Compound; Space group; Method; Optical permittivity ε_opt
K3W2O7I; P6_3/mmc; ML-HSE06 hybrid DFT; 2.84